Cd3Zn2Ta5Mg3La3O25 (Pc) by ML-r2SCAN -> κ_L (avg., isotopically pure, 300 K, r2SCAN-BTE) 1.81 W/m-K
RuCaSb2Te6 (P-1), temperature: 300 by ML-r2SCAN+rVV10 -> κ_L (avg., isotopically pure, 300 K, r2SCAN-BTE) 1.14 W/m-K
Cs3LaLu2Sn2O8 (P21) by ML-r2SCAN+rVV10 -> κ_L (avg., isotopically pure, 300 K, r2SCAN-BTE) 1.48 W/m-K
Ni4InAlK2Te8 (P21) by ML-r2SCAN -> κ_L (avg., isotopically pure, 300 K, r2SCAN-BTE) 0.51 W/m-K
Zn4CdTe4S (Imm2) by ML-r2SCAN -> κ_L (avg., isotopically pure, 300 K, r2SCAN-BTE) 7.6 W/m-K
Ag3Cs3As2 (R-3m), temperature: 300 by ML-r2SCAN -> κ_L (avg., isotopically pure, 300 K, r2SCAN-BTE) 0.49 W/m-K
Na3Ca2TaO6 (Fddd), temperature: 300 by ML-r2SCAN -> κ_L (avg., isotopically pure, 300 K, r2SCAN-BTE) 4.4 W/m-K
ZrEuS3 (Pnma), for T = 300 K by ML-r2SCAN -> monoisotopic lattice thermal conductivity 2.16 W/m-K
Ga4HgAs4Te (Cm), temperature: 300 by ML-r2SCAN+rVV10 -> κ_L (avg., isotopically pure, 300 K, r2SCAN-BTE) 3.4 W/m-K
NbON (P21/c), temperature: 300 by ML-r2SCAN -> κ_L (avg., isotopically pure, 300 K, r2SCAN-BTE) 21.1 W/m-K
Cd7Tl5CsSe10 (Pnna), for T = 300 K by ML-r2SCAN+rVV10 -> monoisotopic lattice thermal conductivity 0.314 W/m-K
SnCdCu2Te3Se (Cm) by ML-r2SCAN -> κ_L (avg., isotopically pure, 300 K, r2SCAN-BTE) 4.5 W/m-K
InCsGe2I6 (R3) by ML-r2SCAN+rVV10 -> κ_L (avg., isotopically pure, 300 K, r2SCAN-BTE) 0.277 W/m-K
SnAl2SrH4 (P-1), for T = 300 K by ML-r2SCAN -> monoisotopic lattice thermal conductivity 2.78 W/m-K
Mg2Ba2P2O (C2/m), for T = 300 K by ML-r2SCAN -> monoisotopic lattice thermal conductivity 3.3 W/m-K
BaGd2Sc2O7 (P42/mnm) by ML-r2SCAN -> κ_L (avg., isotopically pure, 300 K, r2SCAN-BTE) 3.6 W/m-K
Ca3InAlO6 (R3m) by ML-r2SCAN -> κ_L (avg., isotopically pure, 300 K, r2SCAN-BTE) 4.1 W/m-K
C3H5N3S (P21/c), for T = 300 K by ML-r2SCAN+rVV10 -> monoisotopic lattice thermal conductivity 1.70 W/m-K
ZnSr2Si2S7 (P-421m) by ML-r2SCAN -> κ_L (avg., isotopically pure, 300 K, r2SCAN-BTE) 1.69 W/m-K
Cd3MgTe4 (P-43m), temperature: 300 by ML-r2SCAN+rVV10 -> κ_L (avg., isotopically pure, 300 K, r2SCAN-BTE) 4.3 W/m-K
SiONH (C2/m), temperature: 300 by ML-r2SCAN+rVV10 -> κ_L (avg., isotopically pure, 300 K, r2SCAN-BTE) 27.1 W/m-K
Be2PN3 (Cmc21), for T = 300 K by ML-r2SCAN -> monoisotopic lattice thermal conductivity 115 W/m-K
CdGa4P4S (R3m), temperature: 300 by ML-r2SCAN -> κ_L (avg., isotopically pure, 300 K, r2SCAN-BTE) 25.2 W/m-K
TaGaO4 (P2/c), for T = 300 K by ML-r2SCAN -> monoisotopic lattice thermal conductivity 9.2 W/m-K
N4As3P (P-4m2), temperature: 300 by ML-r2SCAN -> κ_L (avg., isotopically pure, 300 K, r2SCAN-BTE) 41 W/m-K
LiKO2 (P63/mmc), for T = 300 K by ML-r2SCAN -> monoisotopic lattice thermal conductivity 3.8 W/m-K
Ti2AgNdO6 (Pmc21), for T = 300 K by ML-r2SCAN -> monoisotopic lattice thermal conductivity 2.47 W/m-K
ZnIn2SiAs4 (I-4), at 300 K by ML-r2SCAN -> monoisotopic lattice thermal conductivity 13.8 W/m-K
WNbTlO6 (Imma) by ML-r2SCAN -> κ_L (avg., isotopically pure, 300 K, r2SCAN-BTE) 1.56 W/m-K
BaGeSe2 (P21/c), temperature: 300 by ML-r2SCAN+rVV10 -> κ_L (avg., isotopically pure, 300 K, r2SCAN-BTE) 1.04 W/m-K
TmIn3Al8P12 (P1), at 300 K by ML-r2SCAN -> monoisotopic lattice thermal conductivity 16.1 W/m-K
Zn2SnGeP4 (I-4), temperature: 300 by ML-r2SCAN -> κ_L (avg., isotopically pure, 300 K, r2SCAN-BTE) 38 W/m-K